Surrogate-model predictions

θ-Al2O3, Ti on the Al sublattice paired with substitutional P on the O site at nearest-neighbour distance / estimated HSE06 (remark: shallow levels aren't counted) / +4/+2 level, VBM-referenced 0.84 eV
monoclinic HfO2, F on O's site next to interstitial C / surrogate HSE06 (remark: shallow levels aren't counted) / -1/-2 level relative to the VBM 4.76 eV